Surrogate-model predictions for materials that may not exist

ML-r2SCAN+rVV10 with HSE06 band edges run on cubic MgAl2O4 (111)/trigonal Pr2O3 (0001) (remark: 4f levels left out) finished: conduction band discontinuity ΔEc (positive if higher in the film) = 1.52 eV
ML-r2SCAN+rVV10 with HSE06 band edges run on monoclinic HfSe3 (001)/cubic InP (110) finished: conduction band discontinuity ΔEc (positive if higher in the film) = -0.74 eV
ML-r2SCAN+rVV10 with HSE06 band edges run on monoclinic LuTaO4 (11-1)/orthorhombic Ta3N5 (110) finished: conduction band discontinuity ΔEc (positive if higher in the film) = 1.35 eV
ML-r2SCAN+rVV10 with HSE06 band edges run on F-43m SiGe(110) on P21/c SrBiO3(10-1) finished: conduction band discontinuity ΔEc (positive if higher in the film) = 0.69 eV
ML-r2SCAN+rVV10 with HSE06 band edges run on HfO2 (010) (Pbca)/rhombohedral Ga2O3 (0001) finished: conduction band discontinuity ΔEc (positive if higher in the film) = 1.15 eV
ML-r2SCAN+rVV10 with HSE06 band edges run on tetragonal RbAgO (110)/cubic GaAs (100), coincidence cell 2 finished: conduction band discontinuity ΔEc (positive if higher in the film) = -0.36 eV
ML-r2SCAN+rVV10 with HSE06 band edges run on cubic GaAs (110)/monoclinic HfSe3 (001) finished: conduction band discontinuity ΔEc (positive if higher in the film) = 0.97 eV
ML-r2SCAN+rVV10 with HSE06 band edges run on tetragonal BiOF (001)/tetragonal MgGeP2 (100) finished: conduction band discontinuity ΔEc (positive if higher in the film) = -0.88 eV
ML-r2SCAN+rVV10 with HSE06 band edges run on I41/a HfGeO4(001) on F-43m InP(100) finished: conduction band discontinuity ΔEc (positive if higher in the film) = 1.08 eV
ML-r2SCAN+rVV10 with HSE06 band edges run on cubic BeS (110)/monoclinic As2Se3 (010) finished: conduction band discontinuity ΔEc (positive if higher in the film) = 0.88 eV
ML-r2SCAN+rVV10 with HSE06 band edges run on F-43m ZnS(111)A on Pna21 CdP2(100) finished: conduction band discontinuity ΔEc (positive if higher in the film) = 0.39 eV
ML-r2SCAN+rVV10 with HSE06 band edges run on tetragonal BaS3 (100)/Ag2ZnGeTe4 (100) (I-4), coincidence cell 2 finished: conduction band discontinuity ΔEc (positive if higher in the film) = 0.72 eV
ML-r2SCAN+rVV10 with HSE06 band edges run on hexagonal BN (0001)/tetragonal Li2CN2 (101) finished: conduction band discontinuity ΔEc (positive if higher in the film) = -0.91 eV
ML-r2SCAN+rVV10 with HSE06 band edges run on P-1 HfZrO4(110) [baddeleyite (110)] on R-3m Ca2AsI(10-14) finished: conduction band discontinuity ΔEc (positive if higher in the film) = 0.00 eV
ML-r2SCAN+rVV10 with HSE06 band edges run on cubic BaSnO3 (110)/orthorhombic LaFeO3 (110) finished: conduction band discontinuity ΔEc (positive if higher in the film) = -2.18 eV
ML-r2SCAN+rVV10 with HSE06 band edges run on tetragonal AlInP2 (100) [zincblende (110)]/orthorhombic InS (100) finished: conduction band discontinuity ΔEc (positive if higher in the film) = 1.16 eV
ML-r2SCAN+rVV10 with HSE06 band edges run on triclinic HfZrO4 (101) [baddeleyite (-101)]/cubic CaS (100) finished: conduction band discontinuity ΔEc (positive if higher in the film) = 0.32 eV
ML-r2SCAN+rVV10 with HSE06 band edges run on hexagonal MoS2 (0001)/tetragonal BaTiO3 (100), coincidence cell 3 finished: conduction band discontinuity ΔEc (positive if higher in the film) = -0.47 eV
ML-r2SCAN+rVV10 with HSE06 band edges run on tetragonal CaMoO4 (001)/cubic SrTiO3 (100) finished: conduction band discontinuity ΔEc (positive if higher in the film) = -0.04 eV
ML-r2SCAN+rVV10 with HSE06 band edges run on cubic CaO (100)/hexagonal BN (0001) finished: conduction band discontinuity ΔEc (positive if higher in the film) = 1.49 eV
ML-r2SCAN+rVV10 with HSE06 band edges run on GaSe (0001) (P-6m2)/cubic Y2O3 (110) finished: conduction band discontinuity ΔEc (positive if higher in the film) = -3.30 eV
ML-r2SCAN+rVV10 with HSE06 band edges run on P2/c InTaO4(010) on P63/mmc WSe2(0001) finished: conduction band discontinuity ΔEc (positive if higher in the film) = 1.40 eV
ML-r2SCAN+rVV10 with HSE06 band edges run on tetragonal Pb2ZrTiO6 (110) [perovskite (100)]/tetragonal Cu2CdSnS4 (001) finished: conduction band discontinuity ΔEc (positive if higher in the film) = 1.79 eV
ML-r2SCAN+rVV10 with HSE06 band edges run on P63mc MgTe(11-20) on I4/mmm SnF4(001) finished: conduction band discontinuity ΔEc (positive if higher in the film) = 2.50 eV